Predictions of a model fitted to DFT for known or invented materials.

B11H16N4O2S (P-1); ML-r²SCAN+rVV10; hole effective mass mh*: 12 m_0
CuSbO3F (P-1); ML-r²SCAN; hole effective mass mh*: 12 m_0
Ba2AsBr (P21/m); ML-r²SCAN+rVV10; hole effective mass mh*: 2.7 m_0
C8H16W2O6Co (P21/c); ML-r²SCAN+rVV10; hole effective mass mh*: 18 m_0